Q: What does ML-r2SCAN+rVV10 give for BL SnGe₂S₆ (remark: this method failed a lab check)?
A: The work of separation is 0.254 J/m^2.

Task: estimate the ML-r2SCAN+rVV10 result for BL RhNiGe₄ (remark: this method failed a lab check).
Answer: work of separation 0.483 J/m^2

Q: What does ML-r2SCAN+rVV10 give for BL Os₂PS₂ (remark: this method failed a lab check)?
A: The work of separation is 0.457 J/m^2.

Task: estimate the ML-r2SCAN+rVV10 result for BL TaTe₂Cl₂ (remark: this method failed a lab check).
Answer: work of separation 0.250 J/m^2